Values estimated by a neural network (not calculations):

[ML-HSE06 + spin-orbit coupling] InxGa1−xAs (x = 0.5)/InxAl1−xAs (x = 0.75) interface on InP(001) (remark: this method failed a lab check): hole barrier from the first layer into the second = 0.07 eV
[ML-HSE06 + spin-orbit coupling] AlxGa1−xSb (x = 0.6875)/In0.625Ga0.375As0.625Sb0.375 interface on InP(001) (remark: this method failed a lab check): hole barrier from the first layer into the second = 0.08 eV
[ML-HSE06 + spin-orbit coupling] GaP1−xSbx (x = 0.5625)/In0.4375Ga0.5625P0.4375Sb0.5625 interface on GaSb(110) (remark: this method failed a lab check): hole barrier from the first layer into the second = 0.10 eV
[ML-HSE06 + spin-orbit coupling] Al0.375Ga0.625As0.25P0.75/ZnSe1−xTex (x = 0.0625) interface on MgS0.5Se0.5(110) (remark: this method failed a lab check): hole barrier from the first layer into the second = 0.47 eV
[ML-HSE06 + spin-orbit coupling] GaAs1−xSbx (x = 0.5)/In0.0625Al0.5625Ga0.375Sb interface on In0.25Al0.75As(001) (remark: this method failed a lab check): hole barrier from the first layer into the second = -0.29 eV
[ML-HSE06 + spin-orbit coupling] In0.6875Ga0.3125As0.5625P0.4375/Cd0.1875Mg0.8125S0.125Se0.875 interface on InP(001) (remark: this method failed a lab check): hole barrier from the first layer into the second = 1.44 eV
[ML-HSE06 + spin-orbit coupling] Al0.4375Ga0.5625As0.6875P0.3125/AlAs1−xPx (x = 0.25) interface on GaAs0.625P0.375(001) (remark: this method failed a lab check): hole barrier from the first layer into the second = 0.29 eV
[ML-HSE06 + spin-orbit coupling] AlxGa1−xN (x = 0.0625)/MgxZn1−xO (x = 0.1875) interface on GaN(10−10) (remark: this method failed a lab check): hole barrier from the first layer into the second = 0.06 eV
[ML-HSE06 + spin-orbit coupling] In0.625Al0.375As0.8125P0.1875/In0.5625Al0.0625Ga0.375As0.5Sb0.5 interface on InP(001) (remark: this method failed a lab check): hole barrier from the first layer into the second = -0.81 eV
[ML-HSE06 + spin-orbit coupling] In0.1875Al0.125Ga0.6875N/AlxGa1−xN (x = 0.875) interface on GaN(10−10) (remark: this method failed a lab check): hole barrier from the first layer into the second = 0.60 eV
[ML-HSE06 + spin-orbit coupling] AlxGa1−xAs (x = 0.5)/AlxGa1−xAs (x = 0.25) interface on GaAs(001) (remark: this method failed a lab check): hole barrier from the first layer into the second = -0.15 eV
[ML-HSE06 + spin-orbit coupling] In0.4375Ga0.5625As0.625P0.375/In0.0625Al0.9375As0.125P0.875 on GaAs(001) (remark: this method failed a lab check): hole barrier from the first layer into the second = 0.76 eV
[ML-HSE06 + spin-orbit coupling] In0.0625Al0.1875Ga0.75Sb/In0.625Ga0.375As on InAs(110) (remark: this method failed a lab check): hole barrier from the first layer into the second = 0.50 eV
[ML-HSE06 + spin-orbit coupling] In0.25Al0.625Ga0.125As0.625P0.375/Al0.5Ga0.5As0.375Sb0.625 interface on Al0.8125Ga0.1875As(001) (remark: this method failed a lab check): hole barrier from the first layer into the second = -1.07 eV
[ML-HSE06 + spin-orbit coupling] Ge0.875Sn0.125/In0.125Al0.4375Ga0.4375P on GaAs(110) (remark: this method failed a lab check): hole barrier from the first layer into the second = 1.47 eV
[ML-HSE06 + spin-orbit coupling] In0.875Ga0.125As/In0.25Al0.75As0.75Sb0.25 on GaAs(001) (remark: this method failed a lab check): hole barrier from the first layer into the second = 0.14 eV